Estimated by a model fitted to DFT

| Formula | Space group | Case | Theory | Remark | Result |
|---|---|---|---|---|---|
| β-Ga2O3 | C2/m | substitutional Ge on the Ga site as a nearest neighbour of interstitial Ga | ML-estimated HSE06 | shallow levels aren't counted | transition level for +2/0 relative to the VBM 4 eV |
| monoclinic HfO2 | - | nearest-neighbor pair of P on the Hf site and a Nb atom occupying a Hf site | ML-predicted HSE06 | shallow levels aren't counted | transition level above valence band (0/-1) 4.06 eV |
| GaN | - | N self-interstitial neighboring a vanadium interstitial | ML-estimated HSE06 | shallow levels aren't counted | transition level above valence band (+1/0) 2.58 eV |
| bixbyite In2O3 | - | As replacing an O atom next to substitutional Mn on the In sublattice | ML-estimated HSE06 | shallow levels aren't counted | ε(0/-1) referenced to the valence band edge 2.33 eV |
| B1 MgO | - | first-neighbour pair formed by Cr at an interstitial site and the Na interstitial | estimated HSE06 | shallow levels aren't counted | +2/+1 thermodynamic level (from VBM) 4.49 eV |
| sinoite (Si2N2O) | - | tantalum on the silicon site beside nitrogen in place of one oxygen atom | ML-estimated HSE06 | shallow levels aren't counted | thermodynamic charge transition level (-1/-2) from the valence band 5.62 eV |
| wurtzite BeO | - | complex of arsenic replacing a beryllium atom and a beryllium vacancy | ML-predicted HSE06 | shallow levels aren't counted | transition level above valence band (+1/0) 3.63 eV |
| 4H-SiC | P63mc | Ba substituting for Si and the Zr-on-C substitution on neighbouring sites | ML-predicted HSE06 | shallow levels aren't counted | thermodynamic +4/+3 level above the valence band 0.04 eV |
| silicon | - | nearest-neighbour configuration of Sn substituting for Si and a single Pd atom replacing Si | estimated HSE06 | shallow levels aren't counted | transition level for 0/-1 relative to the VBM 0.97 eV |
| α-Al2O3 | - | nearest-neighbour pair of the Cu interstitial and O substituting for Al | surrogate HSE06 | shallow levels aren't counted | -2/-3 level, VBM-referenced 6.5 eV |
| zinc-blende GaSb | - | Ga_Sb substitutional defect adjacent to F at an interstitial site | ML-HSE06 | shallow levels aren't counted | transition level above valence band (+1/0) 0.02 eV |
| monoclinic ZrO2 | - | nearest-neighbour configuration of Ta substituting for Zr and an interstitial Ni atom | ML-estimated HSE06 | shallow levels aren't counted | (-1/-2) level measured from the valence band maximum 5.15 eV |
| zinc-blende GaP | F-43m | O_P substitutional defect directly beside one Ga atom in place of a host P atom | ML-estimated HSE06 | shallow levels aren't counted | location of ε(-1/-3) above the valence band edge 1.98 eV |
| zinc-blende InP | F-43m | substitutional As on the In sublattice beside As replacing an In atom | ML-HSE06 | shallow levels aren't counted | transition level above valence band (+1/0) 0.91 eV |
| HfZrO4 | Pc | F occupying one O site and Cu occupying one Hf site side by side, an ordered alloy | ML-estimated HSE06 | shallow levels aren't counted | ε(-2/-4) − E_V 5.52 eV |
| wurtzite AlN | - | first-neighbour pair formed by an interstitial Na atom and one Mn atom in place of a host Al atom | ML-predicted HSE06 | shallow levels aren't counted | (0/-1) level measured from the valence band maximum 5.56 eV |